Surrogate-model predictions

Q: What does ML-estimated DFT (r2SCAN) give for Cr migration by the interstitial mechanism in HfO2 [Pca21] (polar orthorhombic, charge +6)?
A: The migration barrier is 2.4 eV.

Task: estimate the ML-DFT (r2SCAN) result for tantalum hopping between interstitial positions in BeO [P6_3mc] (wurtzite, q = +1).
Answer: migration barrier 1.97 eV

Task: estimate the estimated hybrid DFT (HSE06) result for gallium-vacancy-assisted migration of gallium-site niobium in GaN (q = -1).
Answer: migration barrier 2.71 eV

Task: estimate the ML-hybrid DFT (HSE06) result for tungsten hopping between interstitial positions in SiC [F-43m] (3C, q = +3).
Answer: migration barrier 2.35 eV

Task: estimate the ML-predicted DFT (r2SCAN) result for antimony hopping between interstitial positions in MgO (q = +3).
Answer: migration barrier 2.31 eV

Q: What does ML-estimated DFT (r2SCAN) give for O migration by the vacancy mechanism in Pt [Fm-3m] (fcc, on Pt's site, paired with a vacancy of Pt)?
A: The migration barrier is 0.66 eV.

Task: estimate the ML-estimated DFT (r2SCAN) result for N migration by the interstitial mechanism in GeO2 [P42/mnm] (rutile, charge +3).
Answer: migration barrier 1.09 eV

Q: What does estimated DFT (r2SCAN) give for Lu migration by the interstitial mechanism in Sc2O3 [Ia-3] (bixbyite, charge +3)?
A: The migration barrier is 2.21 eV.

Q: What does ML-estimated DFT (r2SCAN) give for Nb migration by the vacancy mechanism in ZnO [P63mc] (wurtzite, on Zn's site, paired with a vacancy of Zn, charge +1)?
A: The migration barrier is 1.71 eV.

Task: estimate the ML-predicted DFT (r2SCAN) result for C migration by the vacancy mechanism in ZrSiO4 [I41/amd] (zircon-type, on O's site, paired with a vacancy of O, charge -2).
Answer: migration barrier 3.91 eV

Task: estimate the ML-estimated hybrid DFT (HSE06) result for Mo migration by the interstitial mechanism in Ga2O3 [C2/m] (β-phase, charge +6).
Answer: migration barrier 2.02 eV

Q: What does ML-DFT (r2SCAN) give for molybdenum hopping between interstitial positions in TiO2 [P4_2/mnm] (rutile, q = +4)?
A: The migration barrier is 1.58 eV.

Task: estimate the ML-predicted DFT (r2SCAN) result for B migration by the vacancy mechanism in W [Im-3m] (bcc, on W's site, paired with a vacancy of W).
Answer: migration barrier 1.79 eV

Task: estimate the surrogate DFT (r2SCAN) result for Si migration by the vacancy mechanism in AlAs [F-43m] (zinc-blende, on As's site, paired with a vacancy of As, charge 0).
Answer: migration barrier 2.52 eV

Task: estimate the ML-predicted DFT (r2SCAN) result for magnesium hopping between interstitial positions in Si2N2O [Cmc2_1] (orthorhombic, q = 0).
Answer: migration barrier 0.7 eV

Q: What does ML-predicted DFT (r2SCAN) give for oxygen-vacancy-assisted migration of oxygen-site carbon in ZrO2 [P2_1/c] (monoclinic, q = -2)?
A: The migration barrier is 2.94 eV.

Q: What does ML-predicted DFT (r2SCAN) give for gallium-vacancy-assisted migration of gallium-site strontium in GaAs (q = -4)?
A: The migration barrier is 2.38 eV.

Task: estimate the surrogate DFT (r2SCAN) result for sulfur hopping between interstitial positions in HfSiO4 [I4_1/amd] (zircon-type, q = 0).
Answer: migration barrier 0.5 eV

Task: estimate the ML-predicted DFT (r2SCAN) result for selenium hopping between interstitial positions in CaF2 [Fm-3m] (fluorite-type, q = +2).
Answer: migration barrier 1.49 eV

Q: What does ML-predicted DFT (r2SCAN) give for tantalum hopping between interstitial positions in BAs [F-43m] (zinc-blende, q = -1)?
A: The migration barrier is 2.52 eV.

Task: estimate the estimated DFT (r2SCAN) result for nickel-vacancy-assisted migration of nickel-site oxygen in Ni.
Answer: migration barrier 1 eV

Q: What does estimated DFT (r2SCAN) give for silicon hopping between interstitial positions in YOF [R-3m] (rhombohedral, q = +2)?
A: The migration barrier is 1.59 eV.

Q: What does ML-hybrid DFT (HSE06) give for molybdenum hopping between interstitial positions in AlN (q = +3)?
A: The migration barrier is 2.26 eV.

Q: What does surrogate DFT (r2SCAN) give for niobium hopping between interstitial positions in Cu2O [Pn-3m] (cuprite, q = +2)?
A: The migration barrier is 0.75 eV.

Task: estimate the estimated DFT (r2SCAN) result for Pd migration by the interstitial mechanism in CdTe [F-43m] (zinc-blende, charge +1).
Answer: migration barrier 0.34 eV

Q: What does estimated DFT (r2SCAN) give for silicon hopping between interstitial positions in WS2 [P6_3/mmc] (bulk 2H, q = 0)?
A: The migration barrier is 1.11 eV.

Q: What does ML-predicted hybrid DFT (HSE06) give for O migration by the interstitial mechanism in InP [F-43m] (zinc-blende, charge -2)?
A: The migration barrier is 1.95 eV.

Q: What does ML-hybrid DFT (HSE06) give for aluminum-vacancy-assisted migration of aluminum-site cadmium in Al2O3 [R-3c] (corundum, q = -4)?
A: The migration barrier is 2.42 eV.